| Compound | Symmetry | System | Theory | Result |
|---|---|---|---|---|
| monoclinic NiFeSnF6 | C2 | - | ML-hybrid DFT (HSE06) | ε_∞ 2.65 |
| Ca2LuSbO6 | R-3 | Lu migration by the vacancy mechanism, charge: 1, path: the easiest | ML-HSE06 on a learned potential's paths | migration energy 2.59 eV |